Learned estimates of DFT results for known or invented materials:

Y$_{2}$SiO$_{5}$($\bar{1}$11) (X2 oxyorthosilicate type) with a Sb(0001) overlayer | ML-r2SCAN+rVV10 (remark: this method failed a lab check) | work of separation 0.42 J/m²
tungsten diselenide [P6$_{3}$/mmc, hexagonal], substitutional fluorine impurity at the selenium site ($\mathrm{F_{Se}}$) | ML-r2SCAN+rVV10 with HSE06 band edges (remark: further charges may be stable) | transition level above valence band (+1/0) 0.70 eV